## tetragonal ScBiBe2Cl8 (I41md)
ML-r²SCAN+rVV10 shifted to the HSE06 gap results
direct optical absorption coefficient α at λ = 589 nm: 0.0 per μm

## hexagonal Mg3Pd4In2 (P-6)
ML-r²SCAN results
imaginary part of the interband dielectric function at 0.75 eV: 46.5

## Ag2NiO2 (R-3m)
ML-r²SCAN+U results
zero-point vibrational energy: 41.2 meV per atom

## AgRhCaF6 (C2/c), at 300 K
ML-r²SCAN+U results
median speed of heat-carrying phonons: 1.59 km s⁻¹